Formula & Symmetry & Case & Theory & Remark & Result \\
\hline
CaMg$_{2}$Ru$_{6}$Se$_{15}$ & Pca2$_{1}$ & T = 300 K & ML-r2SCAN+rVV10 & - & isotopically pure lattice thermal conductivity 2.69 W/(m K) \\
ScNiH$_{3}$ & Cmcm & (100)-oriented surface & ML-r2SCAN+rVV10 & - & work function 3.70 eV \\
monolayer MoS$_{2}$ supported on Sb(01$\bar{1}$2) & - & - & ML-r2SCAN+rVV10 with HSE06 band edges & this method failed a lab check & electron barrier 0.33 eV \\
LaMn$_{3}$Co$_{2}$ & Amm2 & - & ML-r²SCAN & - & plasma frequency 1.83 eV \\
Ca4AuGe3 & Pmm2 & - & ML-PBEsol & - & resistivity at 300 K 55 μΩ cm \\
VNi$_{4}$Al$_{5}$ & P4/mmm & - & ML-r²SCAN & - & estimated band gap 0.00 eV \\
CuRhGa$_{2}$ & I4/mcm & (112)-oriented surface & ML-r2SCAN+rVV10 & - & surface energy 1.49 J/m² \\
ZnV$_{2}$O$_{4}$ & P2$_{1}$/m & - & ML-r2SCAN+U & - & bulk modulus 148 GPa \\